Estimates, from a fitted model

# ML-estimated band gap [electronvolts]; ML-estimated incompressibility [GPa]; ML-estimated Young modulus [GPa]; ML-estimated melting point T_m [K]
Sr3Pb(SbTe4)2 | 0.53, 34, 45.5, 1049
Be0.23Zn0.77Se | 3.16, 71, 86, 1634
Ca0.85Zn0.15Cd2P2 | 1.53, 63, 92, 1296
Cs2NaBiBr6 | 2.63, 17, 22.0, 887
Ag2HfSSe3Sr | 1.58, 42, 41.8, 1265
Al0.77Ga0.23As0.85Sb0.15 | 1.77, 71, 98, 1531
MgSnSb2 | 0.69, 44, 44.9, 786
As0.98Bi0.02S3 | 2.28, 11, 21.7, 508
VNd(SeO4)2 | 2.69, 61, 89, 1054
Ru3O8 | 0.44, 150, 205, 1259
AuBrF8 | 3.16, 13, 19.1, 320
Al2Ag2SnSe6 | 1.80, 35, 42.7, 1072
Ni0.098Co0.392Fe0.483Ti0.027O | 2.26, 160, 149, 1661
ZnGa0.81Bi1.19S4 | 1.79, 41, 59, 1137
KMn0.08Zn1.92BCl2O3 | 5.94, 28, 36.1, 1039
K2CdSnO4 | 3.34, 80, 101, 1552